Compound; Method; Remark; Electron barrier from the first layer into the second [eV]
Ge/SiGe (87.5% Ge) interface, coherently strained to (001)-oriented Si0.75Ge0.25; ML-HSE06 with spin–orbit coupling; this method failed a lab check; -0.06